The reference value for the ML-estimated elastic constant C11 of Al<sub>4</sub>In<sub>3</sub>As<sub>7</sub> is 111 GPa.